* monoclinic YZn3RhAs12 in P21/m: ML-r²SCAN lattice contribution to the thermal conductivity at 300 K (directional average, single isotope per element, r2SCAN + BTE) 1.53 W m⁻¹ K⁻¹
* rhombohedral Ba6CaZr(BO3)6 in R-3, at 300 K: ML-r²SCAN isotope-pure lattice thermal conductivity (LTC) 1.53 W m⁻¹ K⁻¹
* tetragonal CuGa3P2S2 in P-4m2: ML-r²SCAN lattice contribution to the thermal conductivity at 300 K (directional average, single isotope per element, r2SCAN + BTE) 13.1 W m⁻¹ K⁻¹
* rhombohedral Be4ZnSe5 in R3m: ML-r2SCAN+rVV10 lattice contribution to the thermal conductivity at 300 K (directional average, single isotope per element, r2SCAN + BTE) 41 W m⁻¹ K⁻¹
* tetragonal KNdTe4 in P4/nbm, at 300 K: ML-r2SCAN+rVV10 isotope-pure lattice thermal conductivity (LTC) 1.40 W m⁻¹ K⁻¹
* Gd2ZrO5 in Cmcm, at 300 K: ML-r²SCAN isotope-pure lattice thermal conductivity (LTC) 9.0 W m⁻¹ K⁻¹
* FrRb2Ag2GaS4 in P21/c, temperature: 300: ML-r2SCAN+rVV10 lattice contribution to the thermal conductivity at 300 K (directional average, single isotope per element, r2SCAN + BTE) 0.317 W m⁻¹ K⁻¹
* monoclinic In3HfF7 in Cm, at 300 K: ML-r²SCAN isotope-pure lattice thermal conductivity (LTC) 0.62 W m⁻¹ K⁻¹
* Be2OS in Pccm: ML-r²SCAN lattice contribution to the thermal conductivity at 300 K (directional average, single isotope per element, r2SCAN + BTE) 58 W m⁻¹ K⁻¹
* tetragonal TlInSeS in I41/acd, at 300 K: ML-r²SCAN isotope-pure lattice thermal conductivity (LTC) 0.57 W m⁻¹ K⁻¹
* hexagonal Ga3V2Br9 in P63/mmc, at 300 K: ML-r2SCAN+U+rVV10 isotope-pure lattice thermal conductivity (LTC) 0.55 W m⁻¹ K⁻¹
* rhombohedral Ge3O in R32, at 300 K: ML-r²SCAN isotope-pure lattice thermal conductivity (LTC) 8.3 W m⁻¹ K⁻¹
* monoclinic Eu2Nb2O7 in C2/m: ML-r²SCAN lattice contribution to the thermal conductivity at 300 K (directional average, single isotope per element, r2SCAN + BTE) 2.90 W m⁻¹ K⁻¹
* monoclinic Y4As3PO12 in Cm, at 300 K: ML-r2SCAN+U isotope-pure lattice thermal conductivity (LTC) 2.46 W m⁻¹ K⁻¹
* rhombohedral CsInO2 in R-3m, at 300 K: ML-r²SCAN isotope-pure lattice thermal conductivity (LTC) 5.9 W m⁻¹ K⁻¹
* monoclinic SrAs2S4 in Cc, temperature: 300: ML-r2SCAN+rVV10 lattice contribution to the thermal conductivity at 300 K (directional average, single isotope per element, r2SCAN + BTE) 0.66 W m⁻¹ K⁻¹
* LaBiO4 in P2/c, at 300 K: ML-r²SCAN isotope-pure lattice thermal conductivity (LTC) 4.8 W m⁻¹ K⁻¹
* Sr4HgF10 in I4/m, at 300 K: ML-r²SCAN isotope-pure lattice thermal conductivity (LTC) 3.15 W m⁻¹ K⁻¹
* orthorhombic Ho3CdRhSe2O11 in Pbcn, at 300 K: ML-r²SCAN isotope-pure lattice thermal conductivity (LTC) 2.31 W m⁻¹ K⁻¹
* monoclinic Mn4CdGaAgS7 in P21/c, at 300 K: ML-r²SCAN isotope-pure lattice thermal conductivity (LTC) 0.98 W m⁻¹ K⁻¹
* orthorhombic KCu2TaS4 in Ama2: ML-r²SCAN lattice contribution to the thermal conductivity at 300 K (directional average, single isotope per element, r2SCAN + BTE) 0.55 W m⁻¹ K⁻¹
* orthorhombic Cs3NaCu2Te2S in Cmcm: ML-r2SCAN+rVV10 lattice contribution to the thermal conductivity at 300 K (directional average, single isotope per element, r2SCAN + BTE) 0.57 W m⁻¹ K⁻¹
* monoclinic C9H16O4 in C2/c, at 300 K: ML-r²SCAN isotope-pure lattice thermal conductivity (LTC) 1.46 W m⁻¹ K⁻¹
* monoclinic lithium metaarsenate in P21/c: ML-r²SCAN lattice contribution to the thermal conductivity at 300 K (directional average, single isotope per element, r2SCAN + BTE) 2.35 W m⁻¹ K⁻¹